We used a machine-learned model to estimate what the named method would give for every value below; these are not calculations or measurements. Some random noise has been added.

Applied to the first-neighbour pair formed by the Zr interstitial and C occupying one As site in zinc-blende BAs, ML-estimated HSE06 gives the pair binding strength (energy by which the neutral pair lies below its separate neutral constituents) as 1.9 eV.
Applied to the defect in Si (Fd-3m) made by adding one Ni atom in an interstitial position to a vacancy decorated with four Sn on adjacent substitutional sites, ML-estimated HSE06 gives the capture energy (drop in energy on adding one neutral interstitial to the neutral cluster) as 1.10 eV.
For the segregation energy (minimum dopant energy over interface sites minus its energy within the semiconductor) for P substituting for Ge at the interface between TaGe2 and Ge(111) (remark: an idealized interface), the ML-estimated r2SCAN value is -1.4 eV.
The ML-estimated HSE06 prediction for the pair binding strength (energy by which the neutral pair lies below its separate neutral constituents) of the W-on-Ge substitution adjacent to an extra F atom between lattice sites in Ge (Fd-3m) is about 1.72 eV.
The cluster binding energy (isolated neutral vacancy and dopants minus the neutral cluster) obtained with ML-estimated HSE06 for a vacancy whose nearest neighbours include two Se and one S in Si (Fd-3m) is about 8.32 eV.
The short answer is that the ML-estimated HSE06 interstitial trapping energy (energy before capture minus energy after, neutral charge states throughout) for one Ni atom in an interstitial position added to the vacancy-dopant cluster B3V in Si (Fd-3m) is 2.59 eV.
Checked the ML-estimated r2SCAN bulk-to-interface transfer energy (dopant energy at the best interface site minus that in the semiconductor) for S on the Si sublattice at the interface that Si(111) forms with Pt2Sn3 (remark: an idealized interface) and got -1.51 eV.
